Estimates from a network trained on simulations (not simulated directly):

| Crystal | Symmetry | System | Theory | Remark | Result |
|---|---|---|---|---|---|
| La₁₀Si₈O₃(101̄0) [P6/mmm] contact on InGaSb₂(100) [P4̄m2] [zincblende (110)] | - | - | ML-r2SCAN+rVV10 with HSE06 band edges | this method failed a lab check | electron barrier 0.0 eV |
| a-Ga₅₁Se₁₂Si₁₆Te₂₁ | - | - | ML-DFT-r2SCAN | a learned potential made the glass | static dielectric constant 17 |
| Ni₃BBrO₈ | R3̄m | - | ML-r2SCAN+U | - | predicted band gap 0.9 eV |
| YN₂ | Cmmm | - | ML-r2SCAN, quasi-harmonic to first order | - | mean linear thermal expansion at 300 K by r2SCAN 11 10⁻⁶/K |
| Sr5Te3 | P63/mcm | - | ML-DFT-r2SCAN | - | bulk modulus 30 GPa |
| ZnGeO3 | R-3 | Er on Zn's site, in the growth that favours it most | ML-r2SCAN with HSE06 band edges | further charges may be stable | formation energy with Fermi level in mid gap -0.1 eV |
| LaPtAu | Pmma | - | ML-r2SCAN+rVV10 | - | formation energy -1.0 eV per atom |
| Ag₃Cu₂F₇ | I4/mmm | - | ML-r2SCAN+U | without LO-TO splitting | highest zone-center phonon 491 cm⁻¹ |
| Tm₃Mn₈Ga₄B₂P | Pmm2 | - | ML-DFT-r2SCAN | 4f levels left out | predicted band gap 0.0 eV |
| Fe2RhPt3Al4 | P-4m2 | - | ML-DFT-r2SCAN | - | formation energy -0.8 eV per atom |
| a-La₀.₃₆Ca₀.₃₂Ta₀.₃₂O₁.₆₆ | - | - | ML-DFT-r2SCAN | a learned potential made the glass | static dielectric constant 19 |
| a-SiO₂/(Bi,Rb)Ox/a-HfO₂ (Bi:Rb = 50:50 in the interlayer) | - | - | ML-DFT-r2SCAN | a learned potential made the glass; this method failed a lab check; the HfO2 is largely crystalline | threshold shift -1.47 V |
| Cs₃Sr₂SnBr₉ | P3̄m1 | - | ML-r2SCAN+rVV10 | - | hole mass 2.0 m_e |
| As(0001)/monolayer GaSe contact | - | - | ML-r2SCAN+rVV10 with HSE06 band edges | this method failed a lab check | electron barrier 1.0 eV |
| AlInN₂(010) [Pmc2₁] [wurtzite (10-10)] grown on 6H SiC(0001)A, lattice match 3 | - | - | ML-r2SCAN+rVV10 with HSE06 band edges | - | valence offset (film less substrate) -0.8 eV |
| LiBO2 | Cc | - | ML-r2SCANh | - | predicted band gap 7.7 eV |
| BaAs₂O₆ | P3̄1m | As_Ba–Ba_As double antisite, charge: 0 | ML-DFT-r2SCAN | - | energy to exchange two nearby atoms 8.5 eV |
| CaY₂Te₄ | R3̄m | calculated at 300 K | ML-r2SCAN+rVV10 | - | isotopically pure lattice thermal conductivity 4 W/(m K) |
| TeSeSb₂ | Imm2 | - | ML-DFT-r2SCAN | - | formation energy -0.1 eV per atom |
| ZrSiS/monolayer SnS₂ contact | - | - | ML-r2SCAN+rVV10 | - | unrelaxed work of separation 0.2 J/m² |
| PtTe₂Sn₄(201̄) surface | C2/m | - | ML-RPBE | - | surface energy 0.1 J/m² |
| Ca₃Ti₃Te₂Pt | P6̄2m | - | ML-DFT-r2SCAN | - | phonon-limited resistivity at 300 K 130 μΩ cm |
| amorphous Zr50Cu31Lu19 oxide | - | - | ML-r2SCAN with HSE06's shift | a learned potential made the glass; this method failed a lab check | predicted Tauc gap 4.2 eV |
| KLa2GdO4I2 | P4/mmm | titanium incorporated on the iodine sublattice, under the most favorable growth conditions for the defect | ML-r2SCAN with HSE06 band edges | further charges may be stable | formation energy with Fermi level in mid gap 2.0 eV |
| monolayer WSSe (S side down) on Rh(100) | - | - | ML-r2SCAN+rVV10 with HSE06 band edges | this method failed a lab check | electron barrier 0.8 eV |
| AgCuAl2Te4 | I-4 | - | ML-r2SCAN+rVV10 | without LO-TO splitting | highest zone-center phonon 323 cm⁻¹ |
| Fe4Ir3 | C2/m | (001) surface | ML-DFT-r2SCAN | - | surface energy 2.5 J/m² |
| amorphous Hf0.9Ti0.1O2 on Ge | - | - | ML-r2SCAN with hybrid band edges | a learned potential made the glass; this method failed a lab check | electron barrier 2.3 eV |
| MgO(100) [Fm3̄m] grown on AlF₃(0001) [R3̄c] | - | - | ML-r2SCAN+rVV10 with HSE06 band edges | - | valence offset (film less substrate) 5.9 eV |
| MgZnS₂ | P4̄m2 | point defect Ag_Mg | ML-r2SCAN with HSE06 band edges | further charges may be stable | transition level above valence band (0/-1) 1.4 eV |
| amorphous Ge32Si6Se42Te20 | - | - | an ML model of a learned potential | - | density 4.4 g/cm³ |
| K7TaO6 | R3 | Ni on K's site | ML-DFT-HSE06 | further charges may be stable | transition level above valence band (+1/0) 2.2 eV |